Estimates from a network trained on simulations for materials that may not exist (not first-principles results).

When the GeIn$_4$Se$_4$(110) surface in I$\bar{4}$, no. 82 is calculated with ML-r²SCAN+rVV10, the ionization potential is 5.50 eV.
When the monoclinic Ag$_2$CO$_3$(10$\bar{1}$) surface is calculated with ML-r²SCAN+rVV10, the ionization potential is 5.08 eV.
When the BaSn(GaSe$_3$)$_2$(0001) surface in R$\bar{3}$, no. 148 is calculated with ML-r²SCAN+rVV10, the ionization potential is 4.19 eV.
When a (101̄4)-oriented surface of Cl2 Cs1 Na1 in R3̄m, No. 166 is calculated with ML-r2SCAN meta-GGA, the ionization potential is 6.19 eV.
We ran ML-r²SCAN+rVV10 on the Sb(N$_3$)$_3$(010) surface in P$\bar{1}$, no. 2 and found that its ionization potential is 7.21 eV.
When the (110) surface of ZnGeAs2 in I-42d is calculated with ML-DFT (PBEsol), the ionization potential is 5.11 eV.
When the NaNiO$_2$(100) surface in Amm2, no. 38 is calculated with ML-r²SCAN+U, the ionization potential is 3.34 eV.
When the RbCuZnSnS$_4$(001) surface in Pc, no. 7 is calculated with ML-r2SCAN meta-GGA, the ionization potential is 3.28 eV.